* Nb6VO16F3 [#81]: ML-r2SCAN+rVV10 energy of formation -2.98 eV per atom